Approximate values: calculated results with some random noise added.

In the case of O vacancy in HfZrO4 (Pc, an ordered alloy), the (0/−) acceptor level below the conduction band from approximate HSE06 is about 0.6 eV.
For a chlorine substitutional on carbon adjacent to a silicon monovacancy in 4H-carborundum, the (0/−) acceptor level below the conduction band at the approximate HSE06 level of theory is 0.90 eV.
The approximate HSE06 functional places the (−/2−) double acceptor level below the conduction band for O on N's site next to O on N's site in h-BN (P63/mmc) (remark: the host may rearrange around O_N–O_N(-2)) at 0.2 eV.
For a zinc substitutional on gallium adjacent to a gallium monovacancy in GaSb (gallium(III) antimonide), we find the approximate HSE06 (2−/3−) triple acceptor level below the conduction band to be about -0.09 eV.
As for Hf on Al's site next to Y on Al's site in alpha-Al2O3 (R-3c), the (+/0) donor level below the conduction band with approximate HSE06 comes out at 1.80 eV.
